Machine-learning estimates, not calculations

3C-SiC, C-vacancy-assisted migration of C-site As, q = -1 by surrogate HSE06 -> migration barrier 4.73 eV
corundum (Al₂O₃), N–Nb complex (N_O–Nb_Al) by ML-HSE06 (remark: shallow levels aren't counted) -> transition level above valence band (+1/0) 4.68 eV
baddeleyite (ZrO₂), Li–Si complex (Li_Zr–Si_Zr) by surrogate HSE06 -> binding energy (positive if they attract) (Li_Zr(+1) + Si_Zr(0) → Li_Zr–Si_Zr(+1)) 1.17 eV
cubic Y2O3 in Ia-3, Hf on Y's site next to Ta on Y's site by estimated HSE06 (remark: shallow levels aren't counted) -> transition level below conduction band (0/-1) 0.43 eV
ZrSiO₄ in I4₁/amd, #141, B–Se complex (B_Zr–Se_O) by surrogate HSE06 (remark: shallow levels aren't counted) -> transition level above valence band (0/-1) 2.09 eV
alpha-quartz SiO₂ in P3₂21, #154, C–O complex (C_O–Oᵢ) by surrogate HSE06 (remark: shallow levels aren't counted) -> transition level above valence band (0/-1) 5.16 eV
HfO₂ in Pca2₁, #29, La–Cu complex (La_Hf–Cuᵢ) by ML-estimated HSE06 (remark: shallow levels aren't counted) -> transition level above valence band (+2/+1) 0.77 eV
GaP in F-43m, N migration by the interstitial mechanism, zinc-blende, charge -1 by estimated r2SCAN -> migration barrier 1.49 eV
C in Fd-3m, Ga on C's site next to interstitial Na by ML-predicted HSE06 (remark: shallow levels aren't counted) -> transition level above valence band (+1/0) 0.33 eV
B1 MgO, B–Se complex (B_Mg–Se_O) by ML-HSE06 -> binding energy (positive if they attract) (B_Mg(0) + Se_O(0) → B_Mg–Se_O(0)) 1.51 eV
α-SnO, H–N complex (Hᵢ–Nᵢ) by ML-predicted HSE06 -> binding energy (positive if they attract) (H_i(+1) + N_i(-1) → H_i–N_i(0)) 1.28 eV
wurtzite ZnO, Na–Si complex (Na_Zn–Si_O) by estimated HSE06 (remark: shallow levels aren't counted) -> transition level below conduction band (+3/+1) 1.4 eV